Machine-learning estimates, not calculations

{"compound": "rhombohedral CaSnF6(11-20) on a hexagonal WSe2(0001) substrate", "method": "ML-predicted r²SCAN+rVV10", "separation work [J/m2]": 0.2}
{"compound": "monoclinic Cu6Sn5(001) on a cubic YRh2(110) substrate", "method": "ML-predicted r²SCAN+rVV10", "separation work [J/m2]": 3.1}
{"compound": "hexagonal NbSe2(0001) on a tetragonal ZrH2(101) substrate", "method": "ML-predicted r²SCAN+rVV10", "separation work [J/m2]": 1.4}
{"compound": "cubic Cu(100) on a tetragonal PbClF(001) substrate", "method": "ML-predicted r²SCAN+rVV10", "remark": "this method failed a lab check: work of separation", "separation work [J/m2]": 0.6}